Formula; Space group; Theory; Elastic shear modulus [GPa]
orthorhombic Bi2AuPd; #21; ML-r2SCAN; 18.9
CuInZrTe4; P-1; ML-r2SCAN+rVV10; 18.1
monoclinic Pt3Ti5N4; #12; ML-PBEsol; 110
triclinic Ga6In3MnBa6O21; #2; ML-r2SCAN+U; 48.2
Ga3RuPtRh8; P63; ML-r2SCAN; 97
rhombohedral PdMoGa3BeSe4; #166; ML-r2SCAN; 23.9
Sm2Zr; Cmcm; ML-r2SCAN; 26.0
orthorhombic Rh2BaSi2; #63; ML-r2SCAN; 42.0